# ML estimates

Formula, Functional, Remark, Electron barrier [eV]
hexagonal NbN(10-10) on an orthorhombic Ca2Ga2O5(010) substrate, ML-r2SCAN+rVV10 with HSE06 band edges, this method failed a lab check, 1.19